These calculated values have been blurred a little, so none is exact

approximate hybrid DFT (HSE06) gives a titanium atom occupying a zirconium lattice site complexed with a germanium atom occupying a zirconium lattice site in baddeleyite (zirconium dioxide) a pairing energy ((Ge(Zr)–Ti(Zr))²⁻ from Ge(Zr)²⁻ + Ti(Zr)⁰, > 0 is attractive) of -0.04 eV.
approximate hybrid DFT (HSE06) gives a sulfur atom occupying an oxygen lattice site complexed with a fluorine atom occupying an oxygen lattice site in monoclinic hafnia (remark: F_O–S_O(+5) may not be converged; a level of F_O–S_O may be missing) an E(3+/5+) - E_VBM of 1.35 eV.
approximate hybrid DFT (HSE06) gives a titanium atom occupying a gallium lattice site complexed with a chlorine atom occupying an oxygen lattice site in monoclinic gallium(III) oxide a pairing energy (neutral pair from neutral constituents, > 0 is attractive) of -0.12 eV.
approximate hybrid DFT (HSE06) predicts that interstitial hydrogen complexed with a vacancy on the nitrogen sublattice in c-boron nitride (remark: v_N–H_i can rearrange into a lower defect; v_N can rearrange into a lower defect) has a pairing energy ((V(N)–Hᵢ)⁰ from V(N)⁺ + Hᵢ⁻, > 0 is attractive) of 4.43 eV.
approximate hybrid DFT (HSE06) predicts that N on C's site next to interstitial N in 4H-SiC [P63mc] has an E(+/2+) - E_VBM of 0.72 eV.
approximate DFT (r2SCAN) predicts that fluorine diffusing interstitially in diamond-cubic silicon (1+ charge state) (remark: At the lowest form or the saddle a carrier is only weakly bound, and spreads over much of the supercell) has an E_m (3D) of 1.65 eV.
approximate hybrid DFT (HSE06) predicts that a vacancy of Hf next to a vacancy of O in HfSiO4 [I41/amd] has an E(3-/2-) - E_VBM of 4.44 eV.
approximate hybrid DFT (HSE06) gives interstitial hydrogen complexed with a scandium atom occupying a gallium lattice site in wurtzite gallium nitride an E(-/+) - E_VBM of 2.69 eV.
approximate hybrid DFT (HSE06) predicts that a magnesium atom occupying an aluminum lattice site complexed with a carbon atom occupying an aluminum lattice site in alpha-aluminum oxide has a pairing energy ((C(Al)–Mg(Al))⁻ from C(Al)⁰ + Mg(Al)⁻, > 0 is attractive) of 0.42 eV.
approximate DFT (r2SCAN) predicts that the gallium–vacancy pair moving on the titanium sublattice in C54 titanium disilicide has an E_m along [1 0 -1] of 3.47 eV.
approximate hybrid DFT (HSE06) predicts that Ge vacancy in rutile GeO2 [P42/mnm] (remark: the host may rearrange around v_Ge(-1); v_Ge can rearrange into a lower defect) has an E(2-/-) - E_VBM of 2.11 eV.
approximate hybrid DFT (HSE06) predicts that a zirconium atom occupying an aluminum lattice site complexed with a calcium atom occupying an aluminum lattice site in wurtzite aluminum nitride [P6₃mc] has an E(+/2+) - E_VBM of 0.31 eV.
approximate hybrid DFT (HSE06) gives the hafnium–vacancy pair moving on the gallium sublattice in zinc-blende gallium arsenide (2- charge state) an E_m (3D) of 2.32 eV.
approximate hybrid DFT (HSE06) gives interstitial lithium complexed with a magnesium atom occupying a silicon lattice site in low quartz (silica) (remark: the host may rearrange around Mg_Si(0)) a pairing energy ((Mg(Si)–Liᵢ)⁺ from Mg(Si)⁰ + Liᵢ⁺, > 0 is attractive) of 0.65 eV.
approximate hybrid DFT (HSE06) predicts that carbon on a lattice site complexed with arsenic on a lattice site in germanium-I has a pairing energy (neutral pair from neutral constituents, > 0 is attractive) of 0.33 eV.
approximate DFT (r2SCAN) predicts that magnesium diffusing interstitially in zinc-blende ZnS (2+ charge state) has an E_m (3D) of 1.07 eV.
approximate hybrid DFT (HSE06) predicts that a scandium atom occupying a hafnium lattice site complexed with a fluorine atom occupying an oxygen lattice site in HZO [Pc] (ordered alloy) has an E_CBM - E(2-/-) of 0.18 eV.
approximate hybrid DFT (HSE06) predicts that La on Ca's site next to O on F's site in CaF2 [Fm-3m] (remark: the host may rearrange around La_Ca–O_F(+2)) has an E(+/2+) - E_VBM of 1.99 eV.